Estimated by a model fitted to DFT

wurtzite AlN (space group P63mc), nearest-neighbor pair of a Li interstitial and Zn on the Al site by estimated HSE06 → fixed-charge binding energy (q = 0) 0.91 eV
3C-SiC (space group F-43m), Bi at a site normally held by Si as a nearest neighbour of the As_Si substitutional defect by ML-HSE06 → reaction energy gain for As_Si(+1) + Bi_Si(+1) + 2 e⁻ → As_Si–Bi_Si(0) -0.32 eV
wurtzite GaN (space group P63mc), nitrogen in place of one gallium atom next to interstitial gallium by ML-HSE06 → binding energy (positive if they attract) (N_Ga(0) + Ga_i(+1) → N_Ga–Ga_i(+1)) 4.56 eV
monoclinic HfO2, interstitial F with the B-on-Hf substitution as its nearest neighbour by surrogate HSE06 → binding energy, neutral complex from neutral partners 1.84 eV
wurtzite ZnO, Si_O-Cr_i complex by surrogate HSE06 → complex binding energy with E_F at the valence band's top -1.65 eV
GeO2 (space group P42/mnm), interstitial As carrying total charge +3, rutile by surrogate HSE06 → energy barrier for diffusion (excluding formation) 2.08 eV
beta-Ga2O3 (space group C2/m), complex of substitutional As on the O sublattice and substitutional P on the Ga sublattice by ML-predicted HSE06 → complex binding energy, As_O(+3) + P_Ga(+2) → As_O–P_Ga(+5) -1.18 eV
TiO2, Co interstitial, q = +2, anatase by ML-estimated HSE06 → long-range migration barrier 0.76 eV
SiGe, ordered as zinc blende (the real alloy is random), Ni atom at an interstitial site carrying total charge 0 by ML-estimated r2SCAN → activation energy for migration 0.44 eV
CdTe (space group F-43m), vacancy-mediated S_Te (V_Te partner) carrying total charge +2, zinc-blende by ML-r2SCAN → migration barrier 1.14 eV
ZrSiO4 (space group I41/amd), As_Si-Ti_Si complex by ML-predicted HSE06 → binding energy for E_F pinned at mid-gap 0.06 eV
BeO (space group P63mc), Cr migration by the interstitial mechanism, wurtzite, charge 0 by surrogate HSE06 → migration barrier 1.19 eV
α-Al2O3, Cu interstitial next to interstitial F by ML-HSE06 (remark: shallow levels aren't counted) → transition level for +3/+2 relative to the VBM 0.31 eV
InGaZnO4 (space group P2/m), Sb at a site normally held by Zn and the Ge_Zn substitutional defect on neighbouring sites, an ordered alloy by ML-predicted HSE06 (remark: shallow levels aren't counted) → ε(+2/+1) − E_V 2.96 eV
baddeleyite (ZrO2), C in place of one Zr atom next to Ti on the Zr site by ML-predicted HSE06 (remark: shallow levels aren't counted) → thermodynamic charge transition level (-3/-5) from the valence band 4.97 eV
GaP (space group F-43m), W migration by the interstitial mechanism, zinc-blende, charge +1 by surrogate HSE06 → migration barrier 1.36 eV
bixbyite In2O3, diffusing Pd interstitials with charge +1 by ML-r2SCAN → energy barrier for diffusion (excluding formation) 0.79 eV
sinoite (Si2N2O), Cl substituting for N paired with a single Cu interstitial at nearest-neighbour distance by ML-HSE06 (remark: shallow levels aren't counted) → -1/-3 ionization level above the VBM 6.38 eV
SrTiO3 (space group I4/mcm), Cd interstitial with charge +3, tetragonal by ML-estimated r2SCAN → diffusion barrier 1.59 eV
diamond-cubic Ge (space group Fd-3m), In on Ge's site next to interstitial N by surrogate HSE06 → fixed-charge binding energy (q = 0) 0.75 eV
B3 AlAs, single Ni atom replacing Al as a nearest neighbour of the Mn_Al substitutional defect by ML-estimated HSE06 → binding energy associated with Mn_Al(0) + Ni_Al(0) → Mn_Al–Ni_Al(0) 0.2 eV
α-quartz SiO2, F_O-Nb_Si complex by surrogate HSE06 (remark: shallow levels aren't counted) → -1/-2 level, VBM-referenced 7.04 eV
β-Si3N4 (space group P63/m), Mg on Si's site next to Sc on Si's site by ML-estimated HSE06 → binding energy, neutral complex from neutral partners 0.87 eV
zinc-blende InP, Si atom occupying an In site next to interstitial Be by ML-HSE06 → neutral binding energy 0.48 eV